* interface of Ga₀.₅In₀.₅P with Ga₀.₆₈₇₅Al₀.₃₁₂₅As, coherently strained to (110)-oriented GaAs: ML-HSE06 + SOC (remark: this method failed a lab check) VBO (In₀.₅Ga₀.₅P − Al₀.₃₁₂₅Ga₀.₆₈₇₅As) -0.30 eV
* 1L-BiOBr/HfTe₂ interface: ML-r2SCAN+rVV10 with HSE06 band edges (remark: this method failed a lab check) n-type SBH 0.00 eV
* In2SnO5 (space group Cmcm), Cd on O's site: ML-DFT-HSE06 (remark: further charges may be stable) ε(0/+1) − Ev 2.79 eV
* cubic BaTe(100) on a tetragonal CdSnP₂(110) substrate: ML-r2SCAN+rVV10 (remark: this method failed a lab check) ideal work of separation (W_sep) 0.44 J m⁻²
* interface of Ga₀.₈₁₂₅In₀.₁₈₇₅As with In₀.₀₆₂₅Ga₀.₉₃₇₅As₀.₇₅P₀.₂₅, coherently strained to (001)-oriented GaAs: ML-HSE06 + SOC (remark: this method failed a lab check) VBO (In₀.₁₈₇₅Ga₀.₈₁₂₅As − In₀.₀₆₂₅Ga₀.₉₃₇₅As₀.₇₅P₀.₂₅) 0.16 eV
* orthorhombic Mo₂SiS₆ (space group Aem2, No. 39), temp. 300 K: ML-r2SCAN+rVV10 isotopically pure lattice thermal conductivity 33 W/mK
* rhombohedral ordered MgBr₀.₅Cl₁.₅ (space group R-3m, No. 166), Ge(Mg): ML-r2SCAN+rVV10 with HSE06 band edges (remark: further charges may be stable) ε(0/+1) − Ev 1.98 eV
* orthorhombic Ti₂O₂N(100) surface (space group Immm, No. 71): ML-DFT-r2SCAN O adsorption energy (r2SCAN) -0.26 eV
* amorphous Si₀.₇Al₀.₃O₁.₁₃N₀.₄₈: ML-DFT-HSE06 (remark: a learned potential made the glass) estimated electronic band gap taking tail states into account 4.73 eV
* hexagonal Zn₃Cd₃GeSb₂O₁₃ (space group P6₃/mmc, No. 194): ML-DFT-r2SCAN (remark: without LO-TO splitting) top zone-centre optical mode 760 cm⁻¹
* V5GeB2 (space group Pc): ML-DFT-r2SCAN K0 232 GPa
* monoclinic Cd₁₀H₁₂N₈O₄ (space group C2/c, No. 15): ML-r2SCAN+rVV10 estimated band gap Eg 0.97 eV
* rhombohedral BaBi₂O₄ (space group R3m, No. 160): ML-DFT-r2SCAN hole effective mass 1.83 m0
* rhombohedral Ba₃As₂O₈(0001)/cubic Rb₂PbCl₆(110) junction: ML-r2SCAN+rVV10 with HSE06 band edges VBO (Ba₃As₂O₈ − Rb₂PbCl₆) 1.42 eV
* amorphous Mg68Si13Ti12Y7 oxide: ML-r2SCAN with HSE06's shift (remark: a learned potential made the glass; this method failed a lab check) estimated band gap energy by the Tauc method 4.60 eV
* VCr2Co5 (space group I4/mmm): ML-DFT-r2SCAN E_form 0.08 eV per atom
* monoclinic Cs₃GeS₃(100) surface (space group C2/m, No. 12): ML-r2SCAN+rVV10 E_vac − E_VBM 3.01 eV
* y-Y₂Si₂O₇, Mg(Si), growth conditions giving the lowest defect formation energy: ML-r2SCAN with HSE06 band edges (remark: further charges may be stable) ΔHf (EF = E_VBM + Eg/2) 1.32 eV
* triclinic ScFe₂WC₃ (space group P-1, No. 2): ML-r2SCAN+rVV10 G-modulus 103 GPa
* orthorhombic TlSrVO₄(110) surface (space group P2₁2₁2₁, No. 19): ML-DFT-r2SCAN surface energy per unit area 0.50 J m⁻²
* monoclinic BaPd₃As₂(001) surface (space group C2/m, No. 12): ML-DFT-r2SCAN surface energy per unit area 0.74 J m⁻²
* cubic NbAg₃(111) surface (space group Pm-3m, No. 221): ML-RPBE adsorption energy of NH₂ calculated with the RPBE functional -0.61 eV
* rhombohedral YMgScZrO₆ (space group R3, No. 146), Zr vacancy hopping, ion charge: 3, path: the easiest: ML-r2SCAN on a learned potential's paths migration barrier 3.14 eV
* monoclinic Ca₉In₃H₅C₉N₁₀ (space group Cm, No. 8): ML-DFT-r2SCAN K0 51.3 GPa